Estimated by a model fitted to DFT

ML-r2SCAN+rVV10 predicts that Im-3m W(110) on Fm-3m ScB12(111) has a work of separation (WoS) of 6.69 J/m².

ML-r2SCAN+rVV10 gives Pm-3m KMgF3(100) on Fm-3m CaSe(100) a work of separation (WoS) of 0.49 J/m².

ML-r2SCAN+rVV10 gives the CoAl(110)/α-cristobalite-type SiO₂(101) interface (remark: this method failed a lab check: a work of adhesion's change between two substrates) an interfacial cleavage energy of 0.33 J/m².

ML-r2SCAN+rVV10 predicts that Gd₂BiO₂(101) deposited on Co₂AlSi₂(0001) has a work of separation (WoS) of 1.43 J/m².

ML-r2SCAN+rVV10 gives YPtSb(100) deposited on LiI(100) a work of separation (WoS) of 0.47 J/m².

ML-r2SCAN+rVV10 predicts that Fd-3m LaNi2(100) on F-43m AlAs(100) (remark: this method failed a lab check: work of separation) has a work of separation (WoS) of 2.49 J/m².

ML-r2SCAN+rVV10 gives Pd₃B(001) deposited on Pd₄S(110) a work of separation (WoS) of 3.2 J/m².

ML-r2SCAN+rVV10 predicts that Mo₂N(001) deposited on HoMg(100) has a work of separation (WoS) of 2.99 J/m².